Estimated by a model fitted to DFT

At the surrogate r2SCAN+rVV10 level, TiSi(110) on a LiAlGe(110) substrate (remark: this method failed a lab check: work of separation) shows an interfacial work of separation of 1.64 J/m2.
At the surrogate r2SCAN+rVV10 level, LaH2(110) on a NbRu(111) substrate shows an interfacial work of separation of 2.67 J/m2.
At the surrogate r2SCAN+rVV10 level, Y3Ge4(001) on a MgAu(111) substrate shows an interfacial work of separation of 1.94 J/m2.
At the surrogate r2SCAN+rVV10 level, TiW(110) [bcc (110)] on an InTe(110) substrate shows an interfacial work of separation of 2.57 J/m2.
At the surrogate r2SCAN+rVV10 level, W(110)/MgF2(100) (rutile type) (remark: this method failed a lab check: a work of adhesion's change between two substrates) shows an interfacial work of separation of 0.65 J/m2.
At the surrogate r2SCAN+rVV10 level, Pt6Si5(001) on a ThN(100) substrate shows an interfacial work of separation of 2.99 J/m2.
According to surrogate r2SCAN+rVV10, Nb3Pt(110) on a WC(11-20) substrate has an interfacial work of separation of 5.14 J/m2.
At the surrogate r2SCAN+rVV10 level, R32 Ni3Se2(10-11) on P-6m2 MoC(10-11) shows an interfacial work of separation of 2.31 J/m2.
At the surrogate r2SCAN+rVV10 level, BiOI(001) on a CeO2(110) substrate shows an interfacial work of separation of 0.36 J/m2.
According to surrogate r2SCAN+rVV10, AgAlO2(10-10) on an AlInP2(100) [zincblende (110)] substrate has an interfacial work of separation of 1.06 J/m2.
At the surrogate r2SCAN+rVV10 level, HfIr3(111) on a MnIr(112) substrate shows an interfacial work of separation of 4.57 J/m2.
According to surrogate r2SCAN+rVV10, Cu3Au(110) on a PrCd(110) substrate has an interfacial work of separation of 2.76 J/m2.
According to surrogate r2SCAN+rVV10, P6422 TaSi2(0001) on Fm-3m HoN(100) (remark: this method failed a lab check: work of separation) has an interfacial work of separation of 2.13 J/m2.
According to surrogate r2SCAN+rVV10, Fd-3m Gd2Sn2O7(110) on C2221 Y3TaO7(100) has an interfacial work of separation of 1.35 J/m2.
At the surrogate r2SCAN+rVV10 level, BiGaO3(001) on a Ta3N5(110) substrate shows an interfacial work of separation of 1.53 J/m2.
According to surrogate r2SCAN+rVV10, LaRh(001) on an InGaP2(112) [zincblende (110)] substrate (remark: this method failed a lab check: work of separation) has an interfacial work of separation of 2.15 J/m2.
According to surrogate r2SCAN+rVV10, P42/mnm MoO2(100) on P63/mmc Sr(10-10) has an interfacial work of separation of 2.56 J/m2.
At the surrogate r2SCAN+rVV10 level, Pm-3m VTc(110) on I41/amd ThCl4(100) (remark: this method failed a lab check: work of separation) shows an interfacial work of separation of 0.48 J/m2.
At the surrogate r2SCAN+rVV10 level, Pd3Sn(100) on a SrTiO3(100) substrate (remark: this method failed a lab check: work of separation) shows an interfacial work of separation of 1.85 J/m2.
At the surrogate r2SCAN+rVV10 level, Ta2Se(001) on a PtGe2(010) substrate shows an interfacial work of separation of 0.59 J/m2.
According to surrogate r2SCAN+rVV10, P6/mmm LaZn5(0001) on Pa-3 PdSb2(100) has an interfacial work of separation of 1.76 J/m2.
At the surrogate r2SCAN+rVV10 level, Fd-3m Bi2Ir2O7(100) on C2/c BiVO4(010) (remark: this method failed a lab check: work of separation) shows an interfacial work of separation of 1.04 J/m2.
At the surrogate r2SCAN+rVV10 level, In(101) on TiSi2(001) (C49 structure) (remark: this method has passed no lab check, and failed one on pairs that react) shows an interfacial work of separation of 1.45 J/m2.
At the surrogate r2SCAN+rVV10 level, C2/m PaOBr3(10-1) on P4/mmm Ca3BN3(110) shows an interfacial work of separation of 0.44 J/m2.